Estimated by a model fitted to DFT

crystal & functional & remark & result \\
\hline
film of Pd (111) on ScN (001) & surrogate r²SCAN+rVV10 & this method failed its lab check & separation work 2.16 J m⁻² \\
P63/mmc MoS2(0001) on I4/mcm TlInTe2(110) & surrogate r²SCAN+rVV10 & - & ideal work of separation (W$_{sep}$) 0.26 J m⁻² \\
cubic Y$_{2}$C$_{3}$ (110) with a tetragonal In (001) overlayer & surrogate r²SCAN+rVV10 & - & ideal work of separation (W$_{sep}$) 1.82 J m⁻² \\
orthorhombic Sb$_{2}$Se$_{3}$ (101) with a tetragonal AlInAs$_{2}$ (001) [zincblende (100)] overlayer & surrogate r²SCAN+rVV10 & - & ideal work of separation (W$_{sep}$) 0.53 J m⁻² \\
film of NiAl (110) on α-cristobalite-type SiO$_{2}$ (101) & surrogate r²SCAN+rVV10 & this method failed a lab check: a work of adhesion's change between two substrates & separation work 0.24 J m⁻² \\
hexagonal PtSn (10$\bar{1}$1) with a hexagonal NbAu$_{2}$ (10$\bar{1}$0) overlayer & surrogate r²SCAN+rVV10 & - & ideal work of separation (W$_{sep}$) 3.77 J m⁻² \\
monoclinic Nb$_{6}$C$_{5}$ (11$\bar{1}$) with a hexagonal NbN (10$\bar{1}$0) overlayer & surrogate r²SCAN+rVV10 & - & ideal work of separation (W$_{sep}$) 2.59 J m⁻² \\
PbTiO3(100) (P4mm) deposited on RbLaS2(10-14) (R-3m) & surrogate r²SCAN+rVV10 & - & ideal work of separation (W$_{sep}$) 0.8 J m⁻² \\